Rough figures, taken from calculations and perturbed at random

{"compound": "wurtzite BeO", "system": "Li_Be-V_O complex", "method": "approximate HSE06", "neutral complex dissociation energy [eV]": 4.77}